These calculated values have been blurred a little, so none is exact.

The predicted association energy ((Ge(Si)–V(Si))^{0} from Ge(Si)^{0} + V(Si)^{0}, isolated defects minus complex) for Ge on Si's site next to a vacancy of Si in alpha-quartz SiO2 (P3221) (remark: Ge_Si–v_Si can rearrange into a lower defect), using approximate PBE0, is 0.53 eV.
As for Zr replacing Y paired with Zr replacing Y in cubic yttrium(III) oxide (Ia-3), the association energy ((Zr(Y)–Zr(Y))^{-1} from Zr(Y)^{-1} + Zr(Y)^{0}, isolated defects minus complex) with approximate PBE0 comes out at -0.4 eV.
In this work, the association energy ((N(O)–V(O))^{-1} from N(O)^{-1} + V(O)^{0}, isolated defects minus complex) for N replacing O paired with an O monovacancy in cubic yttrium(III) oxide (Ia-3) at the approximate r²SCAN level is -0.40 eV.
The table lists the approximate r²SCAN association energy ((Al(In)–N(O))^{+3} from Al(In)^{0} + N(O)^{+3}, isolated defects minus complex) for Al replacing In paired with N replacing O in bixbyite indium sesquioxide (remark: the host may rearrange around Al_In–N_O(+3)) as 1.08 eV.
Method: approximate r²SCAN; property: association energy ((O(i)–O(i))^{+1} from O(i)^{0} + O(i)^{+1}, isolated defects minus complex); structure: an O self-interstitial paired with an O self-interstitial in m-zirconium oxide; value: about -0.3 eV.
At the approximate r²SCAN level, the association energy ((Al(Y)–V(O))^{-2} from Al(Y)^{-1} + V(O)^{-1}, isolated defects minus complex) for Al replacing Y paired with an O monovacancy in cubic yttrium(III) oxide (Ia-3) is 0.57 eV.
The predicted association energy (E_F = E_v + E_g/2, isolated defects minus complex) for Ga on As's site next to Se on As's site in zinc-blende GaAs (F-43m), using approximate HSE, is about 0.62 eV.
The approximate r²SCAN result for the association energy ((C(Ge)–V(Ge))^{-2} from C(Ge)^{0} + V(Ge)^{-2}, isolated defects minus complex) of a C substitutional paired with a lattice vacancy in germanium is -0.15 eV.
For Sb on Ge's site next to a vacancy of Ge in diamond-cubic Ge (Fd-3m), the association energy ((Sb(Ge)–V(Ge))^{-2} from Sb(Ge)^{+1} + V(Ge)^{-3}, isolated defects minus complex) expected from approximate HSE is about 1.44 eV.
Estimated association energy ((Cl(O)–Mg(Al))^{0} from Cl(O)^{+1} + Mg(Al)^{-1}, isolated defects minus complex) for Cl replacing O paired with Mg replacing Al in corundum (aluminium oxide) (approximate r²SCAN): about 0.97 eV.
The approximate PBE0 association energy ((In(Hf)–Cu(i))^{+1} from In(Hf)^{-1} + Cu(i)^{+2}, isolated defects minus complex) for In replacing Hf paired with interstitial Cu in monoclinic hafnium dioxide is about 0.96 eV.
The approximate r²SCAN prediction for the association energy ((F(O)–V(O))^{-2} from F(O)^{-1} + V(O)^{-1}, isolated defects minus complex) of F replacing O paired with an O monovacancy in alpha-aluminium oxide (R-3c) (remark: F_O–v_O(-2) has rearranged away from the named sites) is 1.01 eV.
